Estimates, from a fitted model

For each compound: ML-estimated forbidden gap [electron volts]; ML-estimated static dielectric constant; ML-estimated Debye temperature θ_D [kelvin]; ML-estimated T_m [K]
FeS0.02Se0.98: 0.9, 15.8, 204, 1200
Na0.05Ag0.95RuO2: 1.0, 12.4, 290, 1400
InAg3S: 0.60, 24.1, 175, 950
Ca2GeSe2O2: 3.0, 10.1, 295, 1400
Ag8IrO4.2Se1.8: 0.61, 15.4, 172, 1100
Fe2.79In0.21O4: 1.6, 21.2, 516, 1700
Eu3Cu2GeTe6: 1.0, 15.2, 174, 1200
CsSrSb: 1.5, 11.7, 134, 1200
AgAlS1.84O0.16: 3.2, 8.0, 272, 1300
Tl12As4S13: 1.8, 27.0, 121, 600
Cs2HgGe3Te8: 1.1, 12.2, 126, 780
Ni3Sb1.4P0.6O8 (P21/c): 3.2, 9.6, 528, 1800
S0.86Te0.14: 2.2, 8.7, 177, 460
BaYb2O4 (Pnma): 4.4, 20.4, 353, 2400
AlGaCoO4: 3.6, 9.7, 646, 2100
Rb3Na2Gd3Si3Se13: 2.6, 10.4, 181, 1200